Values estimated by a neural network (not simulated directly)

When C28H26N2O4Zr (space group C2, no. 5) is calculated with ML-r2SCAN + SOC, the r2SCAN+SOC band gap is 2.68 eV.
We ran ML-r2SCAN + SOC on As2PS3I3 (space group P2_1/c, no. 14) and found that its r2SCAN+SOC band gap is 1.83 eV.
When LiCs2As (space group Cmcm, no. 63) is calculated with ML-r2SCAN + SOC, the r2SCAN+SOC band gap is 1.16 eV.
We ran ML-r2SCAN + SOC on strontium pyroniobate (space group C2/m, no. 12) and found that its r2SCAN+SOC band gap is 4.78 eV.
When C10H10Cl2HgN6O2 (space group P-1, no. 2) is calculated with ML-r2SCAN + SOC, the r2SCAN+SOC band gap is 2.45 eV.
We ran ML-r2SCAN + SOC on LaSbSe (space group C2/m) and found that its r2SCAN+SOC band gap is 0.16 eV.
We ran ML-r2SCAN + SOC on Li8N2Se (space group I41md) and found that its r2SCAN+SOC band gap is 2.56 eV.
We ran ML-r2SCAN + SOC on LiCr2RhO8 (space group C2/m) and found that its r2SCAN+SOC band gap is 0.86 eV.
We ran ML-r2SCAN + SOC on Y3Tm5S12 (space group Pnnm) (remark: 4f levels left out) and found that its r2SCAN+SOC band gap is 1.09 eV.
We ran ML-r2SCAN + SOC on In2GeTe4 (space group P-3, no. 147) and found that its r2SCAN+SOC band gap is 0.52 eV.
We ran ML-r2SCAN + SOC on CuTlCrO4 (space group P-1) and found that its r2SCAN+SOC band gap is 0.45 eV.
When CdCsP (space group P4/nmm, no. 129) is calculated with ML-r2SCAN + SOC, the r2SCAN+SOC band gap is 0.75 eV.
We ran ML-r2SCAN + SOC on Sc2CaB4O10 (space group P-1, no. 2) and found that its r2SCAN+SOC band gap is 5.09 eV.
When Al2GeI8 (space group P-42m, no. 111) is calculated with ML-r2SCAN + SOC, the r2SCAN+SOC band gap is 2.68 eV.
When Ga3Sc3Lu4Ca3Se18 (space group P-1, no. 2) is calculated with ML-r2SCAN + SOC, the r2SCAN+SOC band gap is 1.57 eV.
We ran ML-r2SCAN + SOC on KSb4F13 (space group I-4, no. 82) and found that its r2SCAN+SOC band gap is 5.32 eV.
We ran ML-r2SCAN + SOC on RuCaHgH6 (space group P2_13, no. 198) and found that its r2SCAN+SOC band gap is 2.16 eV.
When Pb3ZrF10 (space group P-3, no. 147) is calculated with ML-r2SCAN + SOC, the r2SCAN+SOC band gap is 5.01 eV.
When Bi4Sn3MgK2Cs2 (space group P-1, no. 2) is calculated with ML-r2SCAN + SOC, the r2SCAN+SOC band gap is 0.59 eV.
We ran ML-r2SCAN + SOC on Na2BiCs3O6 (space group C2, no. 5) and found that its r2SCAN+SOC band gap is 1.67 eV.
We ran ML-r2SCAN + SOC on LuTlCs2F6 (space group Fm-3m, no. 225) and found that its r2SCAN+SOC band gap is 4.93 eV.
When SrTlKCl6 (space group P-31c, no. 163) is calculated with ML-r2SCAN + SOC, the r2SCAN+SOC band gap is 3.05 eV.
When C24H20CdGa10O6 (space group P-1, no. 2) is calculated with ML-r2SCAN + SOC, the r2SCAN+SOC band gap is 2.35 eV.
When BaSiTe3SO13 (space group P2) is calculated with ML-r2SCAN + SOC, the r2SCAN+SOC band gap is 3.19 eV.
When Ge18H10F6 (space group P-1) is calculated with ML-r2SCAN + SOC, the r2SCAN+SOC band gap is 1.30 eV.
When CuPSe2 (space group Pna2_1, no. 33) is calculated with ML-r2SCAN + SOC, the r2SCAN+SOC band gap is 0.66 eV.
We ran ML-r2SCAN + SOC on AlLiK2F6 (space group R-3m, no. 166) and found that its r2SCAN+SOC band gap is 8.42 eV.
We ran ML-r2SCAN + SOC on ZrB4Pt3Se12 (space group P1, no. 1) and found that its r2SCAN+SOC band gap is 0.59 eV.
We ran ML-r2SCAN + SOC on S8H7BrClNO (space group P2_1/c, no. 14) and found that its r2SCAN+SOC band gap is 2.85 eV.
When K2PoTeO6 (space group Fm-3m) is calculated with ML-r2SCAN + SOC, the r2SCAN+SOC band gap is 1.28 eV.
We ran ML-r2SCAN + SOC on W2O5I2 (space group Fmm2, no. 42) and found that its r2SCAN+SOC band gap is 0.22 eV.
When Sb8Te21As8Se3 (space group Cm, no. 8) is calculated with ML-r2SCAN + SOC, the r2SCAN+SOC band gap is 0.28 eV.